Yb2MnCu10 (room temperature) — ML-estimated bulk modulus K: 90 gigapascals
> what's the room-temperature ML-estimated modulus of compression of SrCr2SiS6?
54 GPa